Lu2CrO6 (space group #121), interstitial hydrogen atom | an ML model of the study of a defect (r2SCAN, against HSE06's band edges) (remark: further charges may be stable) | defect's formation energy in mid-gap, under the growth that favours it: 0.09 eV
Mo2O4(P2O7) (space group #62), nitrogen incorporated on the oxygen sublattice, in the growth that favours it most | ML-r2SCAN with HSE06 band edges (remark: further charges may be stable) | formation energy with Fermi level in mid gap: 4.24 eV